{"formula": "Sr6Mo12S19", "sg": "#148", "xc": "ML-DFT (r2SCAN)", "predicted band gap Eg [eV]": 1.03}
{"formula": "amorphous zirconium hafnium oxynitride (Hf/(Zr+Hf) = 0.18, N/(N+O) = 0.22)", "xc": "ML-DFT (r2SCAN)", "remark": "a learned potential made the glass", "static k value": 26.2}
{"formula": "La3Rh2Al9", "sg": "#71", "xc": "ML-DFT (r2SCAN)", "B0 [GPa]": 87}
{"formula": "(100) LuNiBi surface", "sg": "#216", "case": "from the bulk band edges", "xc": "ML-hybrid DFT (HSE06)", "VBM depth below vacuum [eV]": 3.57}
{"formula": "amorphous Ga–Se–S (20 at.% Ga, 60 at.% Se and 20 at.% S)", "xc": "ML-r2SCAN+rVV10", "remark": "a learned potential made the glass", "gravimetric density [g/cc]": 4.02}
{"formula": "SrLa2HfO6", "sg": "R3", "case": "(10-14) surface", "xc": "ML-DFT (r2SCAN)", "VBM depth below vacuum [eV]": 4.79}
{"formula": "crystalline ReRu gate on amorphous HfO2", "xc": "ML-DFT (r2SCAN)", "remark": "a learned potential made the glass", "W_sep (unrelaxed) [J m-2]": 1.86}
{"formula": "Nd2Zr3O8Cl2", "sg": "#4", "case": "point defect N_O", "xc": "ML-hybrid DFT (HSE06)", "remark": "further charges may be stable; 4f levels left out", "(1-/0) acceptor level above the valence band [eV]": 1.88}
{"formula": "amorphous Si0.5Al0.3B0.2O1.75", "xc": "ML-r2SCAN+rVV10", "remark": "a learned potential made the glass", "gravimetric density [g/cc]": 2.30}
{"formula": "(120) Ti5FeSn3 surface", "sg": "#57", "xc": "ML-DFT (r2SCAN)", "electron work function [eV]": 4.18}
{"formula": "amorphous Ge0.1As0.2Se0.16O0.54", "xc": "ML-r2SCAN+D3", "remark": "a learned potential made the glass", "formation energy per atom [eV atom⁻¹]": -1.25}
{"formula": "Y2SeF8", "sg": "#62", "xc": "ML-DFT (r2SCAN)", "me* [m0]": 4.7}
{"formula": "amorphous Nb0.3Zr0.03Te0.21Se0.46", "xc": "ML-r2SCAN with HSE06's shift", "remark": "a learned potential made the glass; this method failed a lab check", "predicted Tauc-plot optical bandgap [eV]": 1.52}
{"formula": "(001) Ti4RhIr3 surface", "sg": "#139", "xc": "ML-DFT (r2SCAN)", "surface energy [J m-2]": 2.42}
{"formula": "GaSb/In0.8125Al0.1875As0.9375Sb0.0625 heterojunction, coherently strained to (001)-oriented InAs", "xc": "ML-HSE06 with spin–orbit coupling", "remark": "this method failed a lab check", "valence band discontinuity ΔEv (positive if higher in GaSb) [eV]": 0.60}
{"formula": "W5Si3/6H-SiC(0001)", "xc": "ML-r2SCAN with HSE06 band edges", "remark": "this method failed a lab check", "electron barrier height [eV]": 1.14}
{"formula": "In6WO12", "sg": "#148", "xc": "ML-r2SCAN+rVV10, quasi-harmonic to first order", "r²SCAN orientation-averaged coefficient of linear thermal expansion at 300 K [10⁻⁶/K]": 7.3}
{"formula": "Y2OSe2", "sg": "#36", "xc": "ML-r2SCAN+rVV10", "formation energy per atom [eV atom⁻¹]": -2.81}
{"formula": "Hf3MnIr2", "sg": "C2/m", "case": "(001) surface", "xc": "ML-DFT (r2SCAN)", "surface energy [J m-2]": 2.04}
{"formula": "ScBe2AlNiO6", "sg": "#5", "xc": "ML-GW (G0W0@r2SCAN)", "predicted band gap Eg [eV]": 4.91}
{"formula": "InxGa1−xSb (x = 0.3125)/InAs0.1875P0.75Sb0.0625 heterojunction, coherently strained to (110)-oriented GaSb", "xc": "ML-HSE06 with spin–orbit coupling", "remark": "this method failed a lab check", "valence band discontinuity ΔEv (positive if higher in In0.3125Ga0.6875Sb) [eV]": 0.83}
{"formula": "(510) Ti5O2 surface", "sg": "#15", "xc": "ML-r2SCAN+rVV10", "surface energy [J m-2]": 2.29}
{"formula": "MgHgP2O7", "sg": "#2", "xc": "ML-hybrid DFT (HSE06)", "predicted band gap Eg [eV]": 4.07}
{"formula": "BaV2(PO4)3", "sg": "#9", "xc": "ML-HSE06, on the structure from r2SCAN+U", "high-frequency dielectric constant": 3.42}
{"formula": "amorphous Ge0.12As0.24Se0.04S0.6", "xc": "an ML model of a learned potential", "specific mass [g/cc]": 2.83}
{"formula": "Si15H13ClN2O", "sg": "#4", "xc": "ML-r2SCAN+rVV10", "hole mass [m0]": 2.35}
{"formula": "LiPdPb4", "sg": "#140", "xc": "ML-r2SCAN+rVV10", "shear modulus of elasticity [GPa]": 15.1}
{"formula": "amorphous Al0.46Nb0.41Ti0.13O1.975", "xc": "ML-r2SCAN+rVV10", "remark": "a learned potential made the glass", "formation energy per atom [eV atom⁻¹]": -3.05}
{"formula": "(105) SrIr4Zn8 surface", "sg": "#139", "xc": "ML-DFT (r2SCAN)", "electron work function [eV]": 3.73}
{"formula": "Sc2O2Se", "sg": "P63/mmc", "case": "O vacancy, in the growth that favours it most", "xc": "ML-r2SCAN with HSE06 band edges", "remark": "further charges may be stable", "defect formation energy with EF halfway between the VBM and CBM [eV]": 0.42}
{"formula": "Ca3Zn6Cu2NiO7", "sg": "#221", "xc": "ML-DFT (r2SCAN)", "B0 [GPa]": 123}
{"formula": "Pd5B2(201) [C2/c] on SrHBr(001) [P4/nmm]", "xc": "ML-r2SCAN+rVV10", "remark": "this method failed a lab check", "work of separation [J m-2]": 0.57}